# Output of a DFT surrogate for materials that may not exist (not first-principles results)

formula	space group	case	functional	remark	result
BiGe2O4	Pnma	-	ML-DFT-HSE06	-	estimated energy band gap 0.5 eV
Sr8GdZrTi5TaO24	Cm	-	ML-DFT-r2SCAN	-	estimated energy band gap 2.7 eV
Ba3Ti2S7	I4/mmm	(110) surface	ML-r2SCAN+rVV10	-	surface energy per unit area 0.6 J/m2
Y36W5MoO72	P-1	-	ML-DFT-r2SCAN	-	static dielectric constant ε_0 22
La2BAlO6	R-3	neutral O vacancy, O-rich	ML-DFT-r2SCAN	-	ΔE_f 6.7 eV
CaMgPtO4	Pnma	neutral O vacancy, O-rich	ML-DFT-r2SCAN	-	ΔE_f 2.9 eV
Zr6Ir5Pt	P-1	-	ML-DFT-r2SCAN	-	estimated energy band gap 0.0 eV
InGaP2(001)–YAu interface	-	-	ML-r2SCAN with HSE06 band edges	this method failed a lab check	n-type SBH 0.5 eV
Ag2SiTe3(010) slab	Cmc21	-	ML-DFT-r2SCAN	-	valence band maximum below the vacuum level 5.1 eV
Ca2RhNi2(001) slab	Immm	-	ML-RPBE	-	RPBE-calculated adsorption energy E_ads for CO -1.6 eV
Ge7Sb	Fm-3m	-	ML-PBEsol + SOC	-	intrinsic resistivity at 300 K 24 μΩ cm
RhAs2	Pa-3	(100) surface	ML-RPBE	-	RPBE-calculated adsorption energy E_ads for OOH 3.7 eV